Machine-learning estimates, not calculations

[surrogate r²SCAN+rVV10] rhombohedral GeTe(11-20) on Bi2O2Te(103): work of separation = 0.57 J/m²
[surrogate r²SCAN+rVV10] MgPd(100) on BaHBr(001) (remark: this method failed a lab check: work of separation): work of separation = 0.72 J/m²
[surrogate r²SCAN+rVV10] β-W(110) on ScAlN2(110) [wurtzite (10-10)] (remark: this method failed a lab check: work of separation): work of separation = 3.52 J/m²
[surrogate r²SCAN+rVV10] V2AlC(0001) on trigonal GeO2(01-11) (remark: this method failed a lab check: work of separation): work of separation = 3.75 J/m²
[surrogate r²SCAN+rVV10] PtIn2(111) on Mo3Si(111): work of separation = 2.63 J/m²
[surrogate r²SCAN+rVV10] hexagonal CdSe(11-20) on SrMg2N2(10-11): work of separation = 0.5 J/m²
[surrogate r²SCAN+rVV10] Ag(110) on Sr2Ge(010) (remark: this method failed a lab check: work of separation): work of separation = 1.7 J/m²
[surrogate r²SCAN+rVV10] PtSi(100) on SrIn2P2(0001) (remark: this method failed a lab check: work of separation): work of separation = 2.31 J/m²
[surrogate r²SCAN+rVV10] K2S3(110) on GeSb2Te4(0001): work of separation = 0.24 J/m²
[surrogate r²SCAN+rVV10] InAs(100) on CdGeAs2(101): work of separation = 1.16 J/m²
[surrogate r²SCAN+rVV10] Mo(110)/RuO2(100) (remark: this method has passed no lab check, and failed one on pairs that react): work of separation = 4.25 J/m²
[surrogate r²SCAN+rVV10] P4/mmm CuAu(101) on R-3m Ge4As2Te7(0001) (remark: this method failed a lab check: work of separation): work of separation = 0.96 J/m²
[surrogate r²SCAN+rVV10] hexagonal Co(0001) on InSb(110) (remark: this method failed a lab check: work of separation): work of separation = 1.81 J/m²
[surrogate r²SCAN+rVV10] Nb(110) on GeSe(001) (remark: this method failed a lab check: work of separation): work of separation = 2.77 J/m²
[surrogate r²SCAN+rVV10] ScNi2(100) on Mo3Si(100): work of separation = 5.08 J/m²
[surrogate r²SCAN+rVV10] AlB2-type YSi2(10-10) on Pd4Se(001): work of separation = 4.04 J/m²
[surrogate r²SCAN+rVV10] TaN(11-20) (P-6m2) on PdHg(101): work of separation = 2.63 J/m²
[surrogate r²SCAN+rVV10] Cu2GeTe3(101) on Li2Se(111) (remark: this method failed a lab check: work of separation): work of separation = 0.5 J/m²
[surrogate r²SCAN+rVV10] P4/mmm NbIr(101) on Fm-3m K2Te(110) (remark: this method failed a lab check: work of separation): work of separation = 1 J/m²
[surrogate r²SCAN+rVV10] LuS(100) on PrHg(110): work of separation = 1.35 J/m²
[surrogate r²SCAN+rVV10] P4/mcc TaTe4(100) on Pm-3n V3Ge(110): work of separation = 2.84 J/m²
[surrogate r²SCAN+rVV10] Ti2N(210) on tetragonal GeO2(110) (remark: this method failed a lab check: work of separation): work of separation = 3.14 J/m²
[surrogate r²SCAN+rVV10] V8N(100) on fcc Co(110): work of separation = 5.53 J/m²
[surrogate r²SCAN+rVV10] Ti(0001) on monoclinic HfO2(10-1) (remark: this method failed a lab check: work of separation): work of separation = 2.44 J/m²